Estimated by a model fitted to DFT

## Td-WTe2 (001)/rhombohedral KLaS2 (10-14) interface
ML-r2SCAN+rVV10 results
remark: this method failed a lab check: work of separation
work of separation: 0.4 J/m²

## hexagonal Sr (10-11)/tetragonal Pb2ZrTiO6 (110) [perovskite (100)] interface
ML-r2SCAN+rVV10 results
remark: this method failed a lab check: work of separation
work of separation: 2.1 J/m²